These calculated values have been blurred a little, so none is exact

Calculations on the N vacancy directly beside substitutional Ga on the Al site in wurtzite AlN [P63mc] with approximate HSE06 yield a +1/0 level relative to the VBM of 4.16 eV.

With approximate HSE06, we obtain for a nearest-neighbor pair of a Li_i interstitial and Zn substituting for Ga in β-Ga2O3 a ε(+2/+1) above the valence band maximum of 0.82 eV.

Calculations on Fe_int with charge +2 in SiC (4H) with approximate r2SCAN (remark: At the highest saddle the closed shell isn't the lowest electronic state; If the spin changes on the way, to 4 unpaired electrons, the barrier in r2SCAN could be as low as 2.48 eV; If the spin changes on the way, to 4 unpaired electrons, the barrier in HSE06 could be as low as 2.27 eV; If the spin changes on the way, to 2 unpaired electrons, the barrier in r2SCAN in the smaller cell could be as low as 2.63 eV) yield a kinetic barrier to long-range diffusion (within the (0 0 1) plane) of 3.03 eV.

Calculations on a Nb_Zr substitution beside a Mg_Zr substitution in monoclinic ZrO2 with approximate HSE06 yield a E(-2/-3) − E_VBM of 4.64 eV.

Calculations on one Al atom in place of a host Hf atom with the F_O substitutional defect as its nearest neighbour in o-HfO2 [Pca21] with approximate HSE06 (remark: the host may rearrange around Al_Hf–F_O(+2); the host may rearrange around Al_Hf(+1)) yield a binding energy (positive if they attract) (Al_Hf(+1) + F_O(+1) → Al_Hf–F_O(+2)) of 0.29 eV.

With approximate HSE06, we obtain for Ca substituting for Y immediately neighbouring Zr at a site normally held by Y in bixbyite Y2O3 a +1/0 thermodynamic level (from VBM) of -0.36 eV.

Calculations on a nearest-neighbor pair of an O interstitial and an Al_La substitution in A-La2O3 with approximate HSE06 yield a binding energy (positive if they attract) (between neutral defects) of -0.44 eV.

Calculations on tungsten in place of one indium atom beside nitrogen replacing an oxygen atom in bixbyite In2O3 with approximate HSE06 (remark: the host may rearrange around N_O–W_In(+5); N_O–W_In(+5) may not be converged) yield a binding energy of the complex formed via N_O(+2) + W_In(+3) → N_O–W_In(+5) of -1.66 eV.